junction between In0.5Ga0.5As0.9375Sb0.0625 and In0.25Al0.0625Ga0.6875As, strained to In0.375Al0.625As (001) by ML-HSE06 with spin–orbit coupling (remark: this method failed a lab check) => conduction band offset (In0.25Al0.0625Ga0.6875As relative to In0.5Ga0.5As0.9375Sb0.0625) 0.15 eV